Machine-learning estimates, not calculations

{"compound": "NiMnSb(111)/hexagonal cadmium sulfide (0001)B", "method": "ML-predicted r2SCAN+rVV10", "remark": "this method failed a lab check: work of separation", "interfacial work of separation [J/m^2]": 1.8}
{"compound": "NbIr(101)/terbium(10-11)", "method": "ML-predicted r2SCAN+rVV10", "interfacial work of separation [J/m^2]": 3.3}
{"compound": "vanadium nitride (100)/platinum monogermanide (011)", "method": "ML-predicted r2SCAN+rVV10", "interfacial work of separation [J/m^2]": 1.4}
{"compound": "rhodium(001)/lithium chloride (001) (rock salt type) interface", "method": "ML-predicted r2SCAN+rVV10", "remark": "this method failed a lab check: a work of adhesion's change between two substrates", "interfacial work of separation [J/m^2]": 0.6}
{"compound": "Pm-3m Fe4N(111) on Pnma NdGaO3(110)", "method": "ML-predicted r2SCAN+rVV10", "remark": "this method failed a lab check: work of separation", "interfacial work of separation [J/m^2]": 2.2}
{"compound": "P6/mmm TiB2(10-11) on Pmc21 InGaN2(010) [wurtzite (10-10)]", "method": "ML-predicted r2SCAN+rVV10", "remark": "this method failed a lab check: work of separation", "interfacial work of separation [J/m^2]": 2.6}
{"compound": "chromium tetraboride (101)/neodymium oxychloride (001)", "method": "ML-predicted r2SCAN+rVV10", "remark": "this method failed a lab check: work of separation", "interfacial work of separation [J/m^2]": 0.6}
{"compound": "iridium trifluoride (01-12)/strontium carbonate (101)", "method": "ML-predicted r2SCAN+rVV10", "interfacial work of separation [J/m^2]": 1.4}
{"compound": "neodymium scandate (001)/ruthenium diarsenide (010)", "method": "ML-predicted r2SCAN+rVV10", "interfacial work of separation [J/m^2]": 1.2}
{"compound": "PbBi2S4(001)/tetragonal barium titanate (110)", "method": "ML-predicted r2SCAN+rVV10", "interfacial work of separation [J/m^2]": 0.8}
{"compound": "P63/mmc Nb2GaC(10-10) on Fm-3m HgPo(110)", "method": "ML-predicted r2SCAN+rVV10", "interfacial work of separation [J/m^2]": 1.8}
{"compound": "silver(111)/Al-terminated Ta2AlC(0001) (211 MAX type) interface", "method": "ML-predicted r2SCAN+rVV10", "remark": "this method has passed no lab check, and failed one on pairs that react", "interfacial work of separation [J/m^2]": 2.6}